Q: What does ML-r2SCAN+rVV10 and r2SCAN give for Cd1 Hg2 Mg1 Se4 (space group I-42m)?
A: The strongest infrared line's intensity is 563 km/mol.

Task: estimate the ML-r2SCAN and HSE06 result for Zn4(NH2)2ClF5 (space group Pm).
Answer: strongest infrared line's intensity 625 km/mol

Q: What does ML-r2SCAN+U and HSE06 give for Nd3UO7 (space group P21/m)?
A: The strongest infrared line's intensity is 1833 km/mol.

Q: What does ML-r2SCAN+rVV10 and r2SCAN give for Zn5Te4S (space group I-4m2)?
A: The strongest infrared line's intensity is 597 km/mol.

Q: What does ML-r2SCAN+U and HSE06 give for Li9 Ni5 O20 Sr6 (space group P2_12_12_1)?
A: The strongest infrared line's intensity is 2136 km/mol.

Q: What does ML-r2SCAN+rVV10 and r2SCAN give for Br9 Cs4 I1 Mg3 (space group Pmmm)?
A: The strongest infrared line's intensity is 516 km/mol.

Q: What does ML-r2SCAN and HSE06 give for In1 Li1 O6 Sr3 (space group C2/c)?
A: The strongest infrared line's intensity is 791 km/mol.

Q: What does ML-r2SCAN+rVV10 and r2SCAN give for Be1 Ca1 P4 Sn2 (space group I-4)?
A: The strongest infrared line's intensity is 1091 km/mol.

Q: What does ML-r2SCAN give for NaTbCdTe3 (space group Cmcm)?
A: The strongest infrared line's intensity is 297 km/mol.

Q: What does ML-r2SCAN give for Al2 K2 Te7 (space group C2/c)?
A: The strongest infrared line's intensity is 434 km/mol.

Task: estimate the ML-r2SCAN result for Aurivillius-phase PbBi2Ta2O9 (space group Cmc2_1).
Answer: strongest infrared line's intensity 3120 km/mol

Q: What does ML-r2SCAN give for Ba2 Bi4 O13 Pb2 (space group R-3)?
A: The strongest infrared line's intensity is 4943 km/mol.

Q: What does ML-r2SCAN give for B6 O12 S1 Zn4 (space group Cc)?
A: The strongest infrared line's intensity is 4008 km/mol.

Q: What does ML-r2SCAN give for strontium chloride (space group Fm-3m)?
A: The strongest infrared line's intensity is 422 km/mol.

Task: estimate the ML-r2SCAN result for Zn2GeS4 (space group Pnma).
Answer: strongest infrared line's intensity 351 km/mol

Task: estimate the ML-r2SCAN result for Ag1 La2 O2 P1 (space group P6_3/mmc).
Answer: strongest infrared line's intensity 2771 km/mol

Q: What does ML-r2SCAN give for Pr2Ti2O5S2 (space group C2/m)?
A: The strongest infrared line's intensity is 3860 km/mol.

Task: estimate the ML-r2SCAN and HSE06 result for Ba2 Cl1 O6 Sc1 Sr2 (space group P2_1/m).
Answer: strongest infrared line's intensity 1200 km/mol

Q: What does ML-PBEsol+U give for Mn1 O4 Sc2 (space group Fd-3m)?
A: The strongest infrared line's intensity is 4195 km/mol.

Task: estimate the ML-r2SCAN result for RbGeNbO5 (space group P21/c).
Answer: strongest infrared line's intensity 1624 km/mol

Task: estimate the ML-r2SCAN and HSE06 result for Co1 La1 N3 (space group P-1).
Answer: strongest infrared line's intensity 4257 km/mol

Q: What does ML-r2SCAN give for Ba1 O5 Zr2 (space group C2/m)?
A: The strongest infrared line's intensity is 1257 km/mol.

Q: What does ML-r2SCAN give for O11 Sc2 Si4 (space group P2_1/c)?
A: The strongest infrared line's intensity is 2106 km/mol.

Task: estimate the ML-r2SCAN result for Ce1 O8 Zr3 (space group P-1).
Answer: strongest infrared line's intensity 2328 km/mol